# Estimates from a network trained on simulations for real and hypothetical materials (not calculations)

| Formula | Space group | Functional | Compression modulus [GPa] |
|---|---|---|---|
| As<sub>2</sub>MoO<sub>7</sub> | P2<sub>1</sub>, No. 4 | ML-r2SCAN+U | 39.8 |